According to ML-r²SCAN+U, Fe2Mn4P7O25 (P-42m) has an effective mass of electrons of 8.5 m_e. According to ML-r2SCAN, SnGeClF3 (P2_13) has an effective mass of electrons of 1.88 m_e. At the ML-r2SCAN level, Sr2AsH (P4/nmm) shows an effective mass of electrons of 0.51 m_e. According to ML-r2SCAN, CaNbF6 (R-3m) has an effective mass of electrons of 9.7 m_e. At the ML-r2SCAN level, Nb4BiRbO12 (R3) shows an effective mass of electrons of 3.1 m_e. At the ML-r²SCAN+U level, Ni4O5 (R-3m) shows an effective mass of electrons of 1.38 m_e. At the ML-r2SCAN level, Pb2Pd2NiSrO8 (P2_12_12_1) shows an effective mass of electrons of 1.56 m_e. According to ML-r2SCAN, GaCa3NdBaO7 (P6_3mc) has an effective mass of electrons of 0.57 m_e. According to ML-r2SCAN, Al3TiZrSr2N7 (R-3) has an effective mass of electrons of 1.23 m_e. At the ML-r²SCAN+rVV10 level, ZnYRbTe3 (Cmcm) shows an effective mass of electrons of 0.53 m_e. At the ML-r²SCAN+rVV10 level, Sn5CsCl11 (P4/mmm) shows an effective mass of electrons of 0.52 m_e. At the ML-r2SCAN level, Ta2InKO7 (C2) shows an effective mass of electrons of 1.31 m_e.